Estimates for ideal, clean interfaces

At the ML-r2SCAN+rVV10 level, a cubic ZrB12 (100)/cubic NaF (100) junction (remark: this method failed a lab check: work of separation) shows an interfacial work of separation of 0.46 J/m^2.

At the ML-r2SCAN+rVV10 level, a cubic SrF2 (111)/cubic BeSe (111)A junction shows an interfacial work of separation of 0.86 J/m^2.

According to ML-r2SCAN+rVV10, a cubic PtIn2 (110)/cubic Ir (110) junction has an interfacial work of separation of 3.66 J/m^2.

At the ML-r2SCAN+rVV10 level, Os(0001) on VN(001) (rock salt structure) (remark: this method has passed no lab check, and failed one on pairs that react) shows an interfacial work of separation of 2.85 J/m^2.